Surrogate-model predictions

Compound & Symmetry & System & Method & Result \\
\hline
cubic ZnTe & - & C–Ti complex ($\mathrm{C_{Zn}}$–$\mathrm{Ti_{Zn}}$) & ML-predicted hybrid DFT (HSE06) & pair binding energy (($\mathrm{C_{Zn}}$–$\mathrm{Ti_{Zn}}$)$^{+2}$ formed from $\mathrm{C_{Zn}}^{+2}$ + $\mathrm{Ti_{Zn}}^{0}$, isolated defects minus complex) 0.34 eV \\
diamond (C) & - & Al–Mn complex ($\mathrm{Al_{C}}$–$\mathrm{Mn_{i}}$) & ML-predicted hybrid DFT (HSE06) & pair binding energy (($\mathrm{Al_{C}}$–$\mathrm{Mn_{i}}$)$^{+1}$ formed from $\mathrm{Al_{C}}^{-1}$ + $\mathrm{Mn_{i}}^{+2}$, isolated defects minus complex) 3.21 eV \\
MgO & Fm-3m & Y on Mg's site next to Y on Mg's site & ML-estimated hybrid DFT (HSE06) & pair binding energy (($\mathrm{Y_{Mg}}$–$\mathrm{Y_{Mg}}$)$^{0}$ formed from $\mathrm{Y_{Mg}}^{0}$ + $\mathrm{Y_{Mg}}^{0}$, isolated defects minus complex) 0.68 eV \\
monoclinic HfO2 & P21/c & Be on Hf's site next to interstitial Na & surrogate hybrid DFT (HSE06) & pair binding energy (Fermi level at the host's own trapped hole's level, isolated defects minus complex) 0.83 eV \\
wurtzite GaN & - & Ti–C complex ($\mathrm{Ti_{Ga}}$–$\mathrm{C_{i}}$) & ML-predicted hybrid DFT (HSE06) & pair binding energy (($\mathrm{Ti_{Ga}}$–$\mathrm{C_{i}}$)$^{0}$ formed from $\mathrm{Ti_{Ga}}^{0}$ + $\mathrm{C_{i}}^{0}$, isolated defects minus complex) 1.34 eV \\
β-Si$_{3}$N$_{4}$ & P6$_{3}$/m & C–Na complex ($\mathrm{C_{Si}}$–$\mathrm{Na_{i}}$) & estimated hybrid DFT (HSE06) & pair binding energy (neutral defects, isolated defects minus complex) 2.81 eV \\
alpha-quartz SiO$_{2}$ & - & F–Li complex ($\mathrm{F_{O}}$–$\mathrm{Li_{i}}$) & surrogate hybrid DFT (HSE06) & pair binding energy (($\mathrm{F_{O}}$–$\mathrm{Li_{i}}$)$^{+2}$ formed from $\mathrm{F_{O}}^{+1}$ + $\mathrm{Li_{i}}^{+1}$, isolated defects minus complex) -1.11 eV \\
baddeleyite (ZrO$_{2}$) & - & F–W complex ($\mathrm{F_{O}}$–$\mathrm{W_{Zr}}$) & ML-estimated hybrid DFT (HSE06) & pair binding energy (($\mathrm{F_{O}}$–$\mathrm{W_{Zr}}$)$^{+2}$ formed from $\mathrm{F_{O}}^{+1}$ + $\mathrm{W_{Zr}}^{+1}$, isolated defects minus complex) -0.2 eV \\
tungstenite (WS$_{2}$) & P6$_{3}$/mmc & Be–Ni complex ($\mathrm{Be_{i}}$–$\mathrm{Ni_{i}}$) & ML-predicted hybrid DFT (HSE06) & pair binding energy (neutral defects, isolated defects minus complex) 0.37 eV \\
ZnGaInO$_{4}$ & P2/m & Ta–F complex ($\mathrm{Ta_{In}}$–$\mathrm{F_{i}}$), ordered alloy & ML-predicted hybrid DFT (HSE06) & pair binding energy (Fermi energy at the valence band edge, isolated defects minus complex) -0.26 eV \\
hexagonal La2O3 & P-3m1 & Hf on La's site next to Mo on La's site & surrogate hybrid DFT (HSE06) & pair binding energy (Fermi energy at mid-gap, isolated defects minus complex) 0.22 eV \\
wurtzite ZnO & P6$_{3}$mc & Cl interstitial neighboring the vanadium interstitial & ML-predicted hybrid DFT (HSE06) & pair binding energy (($\mathrm{Cl_{i}}$–$\mathrm{vanadium_{i}}$)$^{+4}$ formed from $\mathrm{Cl_{i}}^{+1}$ + $\mathrm{vanadium_{i}}^{+3}$, isolated defects minus complex) -1.15 eV \\
β-Ga$_{2}$O$_{3}$ & - & Ta–O complex ($\mathrm{Ta_{Ga}}$–$\mathrm{O_{i}}$) & ML-predicted hybrid DFT (HSE06) & pair binding energy (($\mathrm{Ta_{Ga}}$–$\mathrm{O_{i}}$)$^{0}$ formed from $\mathrm{Ta_{Ga}}^{+2}$ + $\mathrm{O_{i}}^{-2}$, isolated defects minus complex) 2.87 eV \\
alpha-Al2O3 & R-3c & Cl on O's site next to interstitial K & surrogate hybrid DFT (HSE06) & pair binding energy (($\mathrm{Cl_{O}}$–$\mathrm{K_{i}}$)$^{+2}$ formed from $\mathrm{Cl_{O}}^{+1}$ + $\mathrm{K_{i}}^{+1}$, isolated defects minus complex) -0.18 eV \\
diamond-cubic Ge & Fd-3m & P on Ge's site next to vanadium (V, which isn't a vacancy) on Ge's site & ML-estimated hybrid DFT (HSE06) & pair binding energy (Fermi energy at mid-gap, isolated defects minus complex) 0.66 eV \\
wurtzite AlN & - & P–Ti complex ($\mathrm{P_{N}}$–$\mathrm{Ti_{Al}}$) & surrogate hybrid DFT (HSE06) & pair binding energy (($\mathrm{P_{N}}$–$\mathrm{Ti_{Al}}$)$^{0}$ formed from $\mathrm{P_{N}}^{0}$ + $\mathrm{Ti_{Al}}^{0}$, isolated defects minus complex) 0.39 eV \\
c-In$_{2}$O$_{3}$ & - & Br–O complex ($\mathrm{Br_{O}}$–$\mathrm{O_{i}}$) & ML-predicted hybrid DFT (HSE06) & pair binding energy (($\mathrm{Br_{O}}$–$\mathrm{O_{i}}$)$^{+2}$ formed from $\mathrm{Br_{O}}^{+1}$ + $\mathrm{O_{i}}^{+1}$, isolated defects minus complex) -0.19 eV \\
zinc-blende SiGe & - & C–S complex ($\mathrm{C_{Ge}}$–$\mathrm{S_{Si}}$), ordered alloy & surrogate hybrid DFT (HSE06) & pair binding energy (($\mathrm{C_{Ge}}$–$\mathrm{S_{Si}}$)$^{0}$ formed from $\mathrm{C_{Ge}}^{0}$ + $\mathrm{S_{Si}}^{0}$, isolated defects minus complex) 0.72 eV \\
rutile GeO$_{2}$ & P4$_{2}$/mnm & F–Ni complex ($\mathrm{F_{O}}$–$\mathrm{Ni_{i}}$) & ML-hybrid DFT (HSE06) & pair binding energy (($\mathrm{F_{O}}$–$\mathrm{Ni_{i}}$)$^{+3}$ formed from $\mathrm{F_{O}}^{+1}$ + $\mathrm{Ni_{i}}^{+2}$, isolated defects minus complex) -0.79 eV \\
ZrSiO4 & I41/amd & La on Zr's site next to Ni on Si's site & estimated hybrid DFT (HSE06) & pair binding energy (Fermi energy at mid-gap, isolated defects minus complex) -0.4 eV \\
ZrHfO$_{4}$ & Pc & Cd–vacancy complex ($\mathrm{Cd_{Hf}}$–$\mathrm{v_{Zr}}$), ordered alloy & ML-predicted hybrid DFT (HSE06) & pair binding energy (($\mathrm{Cd_{Hf}}$–$\mathrm{v_{Zr}}$)$^{-2}$ formed from $\mathrm{Cd_{Hf}}^{-2}$ + $\mathrm{v_{Zr}}^{0}$, isolated defects minus complex) 0.67 eV \\
zinc-blende GaSb & F-43m & Ta on Ga's site next to interstitial Cl & estimated hybrid DFT (HSE06) & pair binding energy (($\mathrm{Ta_{Ga}}$–$\mathrm{Cl_{i}}$)$^{+1}$ formed from $\mathrm{Ta_{Ga}}^{0}$ + $\mathrm{Cl_{i}}^{+1}$, isolated defects minus complex) 0.37 eV \\
cubic Y2O3 & Ia-3 & Sc on Y's site next to Y on O's site & ML-estimated hybrid DFT (HSE06) & pair binding energy (($\mathrm{Sc_{Y}}$–$\mathrm{Y_{O}}$)$^{-1}$ formed from $\mathrm{Sc_{Y}}^{0}$ + $\mathrm{Y_{O}}^{-1}$, isolated defects minus complex) 1.03 eV \\
CuAu-I ordered GaInAs$_{2}$ & - & Ti–Zn complex ($\mathrm{Ti_{Ga}}$–$\mathrm{Zn_{In}}$), ordered alloy & ML-hybrid DFT (HSE06) & pair binding energy (neutral defects, isolated defects minus complex) 0.91 eV \\
zinc-blende AlAs & F-43m & N on As's site next to interstitial O & ML-estimated hybrid DFT (HSE06) & pair binding energy (($\mathrm{N_{As}}$–$\mathrm{O_{i}}$)$^{0}$ formed from $\mathrm{N_{As}}^{0}$ + $\mathrm{O_{i}}^{0}$, isolated defects minus complex) 0.56 eV \\
2H-MoS$_{2}$ & P6$_{3}$/mmc & C–I complex ($\mathrm{C_{S}}$–$\mathrm{I_{S}}$) & ML-estimated hybrid DFT (HSE06) & pair binding energy (Fermi energy at mid-gap, isolated defects minus complex) 0.59 eV \\
4H-SiC & P6$_{3}$mc & Te–Si complex ($\mathrm{Te_{C}}$–$\mathrm{Si_{i}}$) & ML-predicted hybrid DFT (HSE06) & pair binding energy (($\mathrm{Te_{C}}$–$\mathrm{Si_{i}}$)$^{+2}$ formed from $\mathrm{Te_{C}}^{+2}$ + $\mathrm{Si_{i}}^{0}$, isolated defects minus complex) 0.06 eV \\
sinoite (Si$_{2}$N$_{2}$O) & - & Ba–Fe complex ($\mathrm{Ba_{Si}}$–$\mathrm{Fe_{i}}$) & ML-hybrid DFT (HSE06) & pair binding energy (($\mathrm{Ba_{Si}}$–$\mathrm{Fe_{i}}$)$^{0}$ formed from $\mathrm{Ba_{Si}}^{-1}$ + $\mathrm{Fe_{i}}^{+1}$, isolated defects minus complex) 2.16 eV \\
h-BN & - & W on B's site next to Zn on B's site & ML-hybrid DFT (HSE06) & pair binding energy (($\mathrm{W_{B}}$–$\mathrm{Zn_{B}}$)$^{-1}$ formed from $\mathrm{W_{B}}^{0}$ + $\mathrm{Zn_{B}}^{-1}$, isolated defects minus complex) 0.59 eV \\
rhombohedral AlLaO$_{3}$ & R-3c & Mo–Mn complex ($\mathrm{Mo_{Al}}$–$\mathrm{Mn_{i}}$) & ML-predicted hybrid DFT (HSE06) & pair binding energy (Fermi energy at the conduction band edge, isolated defects minus complex) 0.77 eV \\
c-Si & - & Cr–Cr complex ($\mathrm{Cr_{i}}$–$\mathrm{Cr_{i}}$) & estimated hybrid DFT (HSE06) & pair binding energy (($\mathrm{Cr_{i}}$–$\mathrm{Cr_{i}}$)$^{+2}$ formed from $\mathrm{Cr_{i}}^{+1}$ + $\mathrm{Cr_{i}}^{+1}$, isolated defects minus complex) 0.21 eV \\
fluorite CaF$_{2}$ & - & Re–O complex ($\mathrm{Re_{Ca}}$–$\mathrm{O_{i}}$) & ML-predicted hybrid DFT (HSE06) & pair binding energy (($\mathrm{Re_{Ca}}$–$\mathrm{O_{i}}$)$^{+3}$ formed from $\mathrm{Re_{Ca}}^{+3}$ + $\mathrm{O_{i}}^{0}$, isolated defects minus complex) 0.28 eV \\